Neural-network predictions for materials that may not exist (not first-principles results)

formula, space group, theory, remark, top zone-centre optical mode [cm-1]
Er2HfS5, C2/m, ML-HSE06, without LO-TO splitting, 361
NH₄(HF)₄F, "I4₁/a, No. 88", ML-r2SCAN+rVV10, without LO-TO splitting, 3408
Ba₂Hf₃O₈, "C2/m, No. 12", ML-r2SCAN, without LO-TO splitting, 656
Zn3Al2S6, Cm, ML-r2SCAN, without LO-TO splitting, 484
NaGaSi₂O₆, "P1, No. 1", ML-r2SCAN+D4, without LO-TO splitting, 1088
Be₆Si₄CO₁₂, "P3m1, No. 156", ML-r2SCAN, without LO-TO splitting, 1086
ZrTaBi, F-43m, ML-r2SCAN, without LO-TO splitting, 192
ordered Mg₀.₇₅Zn₀.₂₅Te, "Pmn2₁, No. 31", ML-r2SCAN+rVV10, without LO-TO splitting, 271
Cr5Ni5Rh2, C2/m, ML-r2SCAN, without LO-TO splitting, 293
HgAl4As4S, P21, ML-r2SCAN, without LO-TO splitting, 418
Ti₂MnAg, "P4/mmm, No. 123", ML-r2SCAN, without LO-TO splitting, 287
CsHgGaSe₃, "C2/c, No. 15", ML-HSE06, without LO-TO splitting, 281
FrZn2HP2O8, P-1, ML-r2SCAN, without LO-TO splitting, 2763
Cs₂NaAl₃F₁₂, "R3m, No. 160", ML-r2SCAN, without LO-TO splitting, 710
Y₃GaTaS₇, "P6₃, No. 173", ML-r2SCAN, without LO-TO splitting, 395
K₃SrO₃, "P1̄, No. 2", ML-PBEsol+U, without LO-TO splitting, 550